| Compound | Space group | Functional | Absorptive part of the interband relative permittivity at 0.75 eV |
|---|---|---|---|
| tantalum molybdenum telluride TaMo₂Te₆ | No. 12 | ML-r2SCAN+rVV10 | 15.2 |
| ZrAu₅Al₂ intermetallic | No. 71 | ML-r²SCAN | 48.7 |